| crystal | space group | method | remark | result |
|---|---|---|---|---|
| Cs3Rb3TaSb3Se13 | P1 | ML-r²SCAN+rVV10 | - | electron effective mass m* 1.6 m_0 |
| P42/nmc HfO2(100) on Pn-3m SiC2N4(110) | - | ML-r²SCAN+rVV10 | this method failed a lab check | interfacial work of separation 0.8 J m⁻² |